Predictions of a model fitted to DFT for materials that may not exist (not simulated directly)

With ML-r²SCAN+rVV10 with HSE06 band edges, we obtain for a CoSi2(111) contact to single-layer InSe (remark: this method failed a lab check) a Schottky barrier Φn of 0.7 eV. With ML-r2SCAN, we obtain for orthorhombic InAg2TaS4 (Ama2) (remark: without LO-TO splitting) a highest optical phonon frequency at Γ of 422 1/cm. With ML-PBEsol, we obtain for tetragonal MgMn2Pd5 (I4/mmm) an elastic shear modulus of 65 GPa. With ML-r²SCAN, from the Fermi surface, we obtain for cubic KBaSb2O6 (Fm-3m) an average plasma frequency of 3.8 eV. With ML-r²SCANh, we obtain for monoclinic Bi2Te2O5(TeO3)2 an ion-clamped dielectric constant of 4.7. Calculations on hexagonal calcium hexaaluminate (P6_3mc) with ML-HSE06 yield an estimated energy gap of 6.5 eV. Calculations on amorphous Ga29W35S36 with ML-r²SCAN+rVV10 (remark: a learned potential made the glass) yield a Young's modulus of elasticity of 93 GPa. With ML-r2SCAN, we obtain for the tetragonal Ho2InTe (101) surface (P4/nmm) a γ_surf of 0.7 J/m^2.